formula, space group, case, functional, result
Ir5RuV2, No. 38, -, ML-DFT-r2SCAN, mass per unit volume 17.6 g/cm3
C10H26Cu3N4O20, P63mc, -, ML-DFT-HSE06, estimated minimum vertical gap between the valence and conduction bands 3.67 eV
InGaMgTeSe3, No. 1, calculated at 300 K, ML-r2SCAN+rVV10, median mean free path of heat carriers 76 nm
Cs2ZrN6H12, No. 167, -, ML-DFT-r2SCAN, mass per unit volume 2.91 g/cm3
Cr3P2Pb4S2O4, No. 47, -, ML-DFT-r2SCAN, energy of the lowest non-ferromagnetic order relative to the ferromagnetic state -85 meV per magnetic atom
InZn2PN4, No. 7, -, ML-DFT-r2SCAN, zero-point vibrational energy (ZPVE) 81 meV/atom
ScNaGeSe3, No. 9, -, ML-DFT-r2SCAN, mh* along c 0.83 m0
Zn5Mg7Sr, No. 44, -, ML-DFT-r2SCAN, highest plasma frequency ωp in any direction 5.81 eV